Approximate values from a learned model for possibly hypothetical materials (not simulated directly)

When an InAl gate on a-HfO$_2$ is calculated with ML-r2SCAN meta-GGA (remark: a learned potential made the glass), the work per unit area to separate the interface without relaxation is 1.3 J/m^2. When a Mn$_3$Pd gate on a-HfO$_2$ is calculated with ML-r2SCAN meta-GGA (remark: a learned potential made the glass), the work per unit area to separate the interface without relaxation is 1.8 J/m^2. We ran ML-r2SCAN meta-GGA on AgSn on amorphous HfO2 with 7 O/nm² between them (remark: a learned potential made the glass) and found that its work per unit area to separate the interface without relaxation is 2.9 J/m^2. We ran ML-r2SCAN meta-GGA on a largely disordered Cu$_3$Ba gate on a-ZrO$_2$, with 4.5 interfacial O atoms per nm² (remark: a learned potential made the glass) and found that its work per unit area to separate the interface without relaxation is 2.6 J/m^2.